Neural-network predictions for known or invented materials (not simulated directly)

At the ML-r²SCAN level, CuSr$_{14}$AlO$_{16}$ (space group Pmmm, #47) (at a temperature of 300 K) shows a 100 × τ$_{4ph}$⁻¹/τ$_{total}$⁻¹ for heat-carrying modes of 14.7.
At the ML-r2SCAN+rVV10 level, Rb2NaInP2 (space group Ibam) (at 300 K) shows a 100 × τ$_{4ph}$⁻¹/τ$_{total}$⁻¹ for heat-carrying modes of 9.4.
At the ML-r2SCAN+U level, LiMnInF$_{6}$ (space group P4$_{2}$nm, #102) (at a temperature of 300 K) shows a 100 × τ$_{4ph}$⁻¹/τ$_{total}$⁻¹ for heat-carrying modes of 13.3.
According to ML-r²SCAN, CaTm2O4 (space group P3112) (at 300 K) has a 100 × τ$_{4ph}$⁻¹/τ$_{total}$⁻¹ for heat-carrying modes of 7.1.